Estimates for ideal, clean interfaces

1. F-43m BeS (110) with a Pm-3m CsBr (110) overlayer: ML-r2SCAN+rVV10 work of separation 0.26 J/m²
2. P4/mbm RbAlF4 (100) with an I4/mcm CuAl2 (101) overlayer: ML-r2SCAN+rVV10 (remark: this method failed a lab check: work of separation) work of separation 0.49 J/m²
3. Cmcm Hf3AlN (010) with a P6_3/mmc Mg (0001) overlayer: ML-r2SCAN+rVV10 work of separation 2.41 J/m²
4. Ia-3 Pr2O3 (110) with a Fm-3m Co2FeAl (110) overlayer: ML-r2SCAN+rVV10 (remark: this method failed a lab check: work of separation) work of separation 1.73 J/m²